Estimates for ideal, clean interfaces

## hexagonal Tm(0001) with a hexagonal YGa$_{2}$(10$\bar{1}$1) overlayer
ML-r²SCAN+rVV10 results
work of separation: 2.56 J/m²

## P63/mmc Ru(0001) on Pnma Ir2Si(001)
ML-r²SCAN+rVV10 results
work of separation: 4.3 J/m²

## orthorhombic FeAl$_{6}$(100) with a tetragonal Hf$_{2}$Si(101) overlayer
ML-r²SCAN+rVV10 results
work of separation: 3.29 J/m²

## cubic GaSb(100) with a tetragonal SrTiN$_{2}$(001) overlayer
ML-r²SCAN+rVV10 results
work of separation: 0.94 J/m²